A fitted model's guesses for known or invented materials (not calculations)

According to ML-r2SCAN meta-GGA, Fe₃Pt₄ (space group I4/mmm) has a predicted Eg of 0.00 eV.
At the ML-r²SCAN+rVV10 level, Zn₂Sn₂Sb₃As(110) (space group C2) (from the bulk band edges) shows an E_vac − E_VBM of 4.50 eV.